Estimates for ideal, clean interfaces

ML-predicted r2SCAN+rVV10 predicts that Pd(111) (Fm-3m) grown on BaCu2O2(001) (I41/amd) (remark: this method failed a lab check: work of separation) has a work of separation (WoS) of 1.5 J/m2.

ML-predicted r2SCAN+rVV10 gives Ti6Ge5(010) (Ibam) grown on VRh3(110) (Pm-3m) a work of separation (WoS) of 4.9 J/m2.

ML-predicted r2SCAN+rVV10 gives I4/mcm CuAl2(110) on P-3m1 ZrSe2(0001) (remark: this method failed a lab check: work of separation) a work of separation (WoS) of 0.6 J/m2.

ML-predicted r2SCAN+rVV10 predicts that C2/c Ta2O5(100) on Pna21 MgSiN2(010) has a work of separation (WoS) of 2.7 J/m2.

ML-predicted r2SCAN+rVV10 predicts that Ag(111) (Fm-3m) grown on Ru7B3(0001) (P63mc) has a work of separation (WoS) of 3.1 J/m2.

ML-predicted r2SCAN+rVV10 predicts that Lu(0001) (P63/mmc) grown on CsAu(110) (Pm-3m) (remark: this method failed a lab check: work of separation) has a work of separation (WoS) of 1.5 J/m2.

ML-predicted r2SCAN+rVV10 predicts that KBr(100) (Fm-3m) grown on HfO2(110) (Fm-3m) has a work of separation (WoS) of 0.5 J/m2.

ML-predicted r2SCAN+rVV10 gives Na(110) (Im-3m) grown on BaAgP(11-20) (P63/mmc) (remark: this method failed a lab check: work of separation) a work of separation (WoS) of 0.7 J/m2.

ML-predicted r2SCAN+rVV10 predicts that Rb2Te(110) (Fm-3m) grown on CaSe(100) (Fm-3m) has a work of separation (WoS) of 0.3 J/m2.

ML-predicted r2SCAN+rVV10 gives Sr(111) on Mo-ended MoB2(0001) (rhombohedral MoB2 structure) (remark: this method has passed no lab check, and failed one on pairs that react) an interfacial cleavage energy of 2.1 J/m2.

ML-predicted r2SCAN+rVV10 predicts that Im-3m V(110) on Fd-3m Ge(100) (remark: this method failed a lab check: work of separation) has a work of separation (WoS) of 3 J/m2.

ML-predicted r2SCAN+rVV10 gives I4/mcm Co2B(110) on Pca21 ZrO2(100) (remark: this method failed a lab check: work of separation) a work of separation (WoS) of 2.3 J/m2.